Surrogate-model predictions

Pm-3m Pd3Sn(100) on a Pnma TiB(101) substrate by ML-predicted r2SCAN+rVV10 => work of separation 4.49 J m⁻²
Pm-3m CuAu3(111) on a P-3m1 SrMg2N2(0001) substrate by ML-predicted r2SCAN+rVV10 (remark: this method failed a lab check: work of separation) => work of separation 1.43 J m⁻²
I4/mcm Co2B(211) on P42/nmc ZrO2(001) by ML-predicted r2SCAN+rVV10 (remark: this method failed a lab check: work of separation) => work of separation 1.44 J m⁻²
I4/mmm SrGa4(103) on a Fm-3m NbN(100) substrate by ML-predicted r2SCAN+rVV10 => work of separation 1.22 J m⁻²
P63/mmc NiSb(10-10) on Fm-3m Au(111) by ML-predicted r2SCAN+rVV10 => work of separation 1.5 J m⁻²
P6/mmm ScB2(10-11) on an Imma BaAg2(112) substrate by ML-predicted r2SCAN+rVV10 => work of separation 1.74 J m⁻²
Pm-3m Na3OCl(100) on Pca21 PtGeSe(100) by ML-predicted r2SCAN+rVV10 => work of separation 1.46 J m⁻²
Sc(0001) on an Al-terminated V2AlC(0001) (211 MAX structure) substrate by ML-predicted r2SCAN+rVV10 (remark: this method has passed no lab check, and failed one on pairs that react) => work of separation 3.2 J m⁻²
P2_13 PtAl(111) on a P2_13 PdGa(111) substrate by ML-predicted r2SCAN+rVV10 => work of separation 3.74 J m⁻²
Fm-3m Ir(110) on a P-6m2 MoC(11-20) substrate by ML-predicted r2SCAN+rVV10 => work of separation 5.52 J m⁻²
P6_3/mmc PdTe(0001) on a R-3m NaN3(01-12) substrate by ML-predicted r2SCAN+rVV10 (remark: this method failed a lab check: work of separation) => work of separation 0.46 J m⁻²
Pmmn TaNi3(100) on a R-3m NaHF2(01-12) substrate by ML-predicted r2SCAN+rVV10 (remark: this method failed a lab check: work of separation) => work of separation 0.81 J m⁻²